| Formula | Symmetry | Theory | Remark | Result |
|---|---|---|---|---|
| trigonal BaZnO₂(101̄0) on cubic CdTe(110) | - | ML-r²SCAN+rVV10 with HSE06 band edges | - | band offset VBM(BaZnO₂) − VBM(CdTe) -1.3 eV |
| AgTaO(SeO3)2 | Cmcm | ML-r²SCAN+rVV10 | - | E_form -1.5 eV per atom |
| single-layer HfS₂ on an Ag(111) electrode | - | ML-r²SCAN+rVV10 | - | work per unit area to rigidly separate the interface 0.7 J/m^2 |
| TiN(001) on Li2CO3(001) (zabuyelite structure) | - | ML-r²SCAN+rVV10 with HSE06 band edges | - | electron barrier height 2.0 eV |
| Ni(001)/MgWO₄(1̄11) interface | - | ML-r²SCAN+rVV10 with HSE06 band edges | - | electron barrier height 0.9 eV |
| FeTiB metallic glass (atomic ratio Fe:Ti:B = 79:3:18) | - | ML-r2SCAN meta-GGA | a learned potential made the glass | mass density 7.3 g/cm3 |
| KTaO₃/SrSnO₃, coherently strained to (001)-oriented LaGaO₃ | - | an ML model of a dielectric-dependent hybrid with spin–orbit coupling | this method failed a lab check | band offset CBM(SrSnO₃) − CBM(KTaO₃) 0.5 eV |
| a-GeSbSe (atomic ratio Ge:Sb:Se = 8:31:61) | - | ML-r²SCAN with HSE06's shift | a learned potential made the glass; this method failed a lab check | estimated E_Tauc 1.5 eV |